Estimated by a model fitted to DFT

We ran ML-HSE06 on N substituting for O immediately neighbouring one I atom in place of a host O atom in crystalline InGaZnO4, with Ga and Zn ordered in rows and found that its binding energy (positive if they attract) (I_O(+1) + N_O(+2) → I_O–N_O(+3)) is -0.06 eV.
When interstitial Hf atoms with charge 0 in SiC (F-43m) (3C) is calculated with ML-predicted r2SCAN, the migration energy is 1.9 eV.
When C atom at an interstitial site carrying total charge +2 in SiO2 (P3221) (α-quartz) is calculated with ML-r2SCAN, the migration barrier is 1.76 eV.
When a nearest-neighbor pair of interstitial oxygen and a cobalt interstitial in hexagonal La2O3 (P-3m1) is calculated with ML-predicted HSE06 (remark: shallow levels aren't counted), the position of the -1/-2 level above the VBM is 4.34 eV.
When the Mn_i defect as a nearest neighbour of substitutional Sr on the Hf site in monoclinic HfO2 is calculated with ML-estimated HSE06 (remark: shallow levels aren't counted), the transition level above valence band (-2/-3) is 4.92 eV.
We ran surrogate r2SCAN on O on Ir moving with a neighbouring V_Ir in fcc Ir and found that its activation energy for migration is 1.53 eV.
When a Fe interstitial next to a Fe interstitial in diamond cubic Si is calculated with ML-HSE06, the Fermi-level-dependent binding energy at mid-gap is 0.18 eV.
We ran ML-HSE06 on Hf substituting for Al next to substitutional Y on the Al site in α-Al2O3 (R-3c) (remark: shallow levels aren't counted) and found that its thermodynamic charge transition level (0/-1) from the valence band is 7.06 eV.
When interstitially diffusing Mn carrying total charge 0 in AlN (wurtzite) is calculated with surrogate HSE06, the hopping barrier for long-range diffusion is 1.25 eV.
When W on interstitial sites [+3] in In0.5Ga0.5As, with In and Ga in alternate (001) planes (the real alloy is mostly random) is calculated with ML-predicted HSE06, the diffusion barrier is 1.3 eV.
When the K_i-N_i complex in monoclinic ZrO2 is calculated with ML-HSE06, the E_B (neutral) is 3.18 eV.
We ran estimated HSE06 on Cu at an interstitial site immediately neighbouring the H interstitial in rutile SnO2 and found that its binding energy for all-neutral constituents is 0.01 eV.